Estimates, from a fitted model

Columns: ML-estimated enthalpy of formation [eV/atom]; ML-estimated coefficient of thermal conductivity [W/(m K)]; ML-estimated bulk modulus [GPa]
Mg₂Mn: 0.03, 19, 53
TlLi₉Te₅: -1.05, 1.6, 25.8
Co₂TiIn: -0.35, 28, 161
V₉Au₃₁: -0.03, 16, 150
KHgBr₃: -1.17, 0.36, 17.2
CuGe: 0.00, 53, 102
InClO: -1.70, 6.3, 37.2
BaN: -0.64, 1.8, 32.2
InCo: -0.03, 25, 121
HZnN: -0.26, 11, 56
PbLaO₂Br: -2.49, 1.3, 52
Na2BaO2 (space group Immm): -2.07, 3.2, 58
AlPH₉C₃OCl₃ (space group Cc): -0.56, 1.6, 8.1
NbAs₄: -0.37, 5.6, 112
CdBrCl: -1.23, 1.3, 21.9
MgNi: -0.15, 120, 86
Cs₂K₃Cd₂Cl₉: -1.97, 0.78, 15.6
Ca₂Cr₂O₇: -2.50, 3.5, 89
Ce₀.₂₁Eu₀.₇₉O₁.₉₂₅: -3.36, 4.0, 162
AlAu₃: -0.27, 32, 145
IrB₂: -0.17, 39, 311
KAg₉S₅ (space group R-3c): -0.26, 0.30, 52
FeBr: -0.57, 3.0, 22.1
Ni25B9: -0.24, 37, 236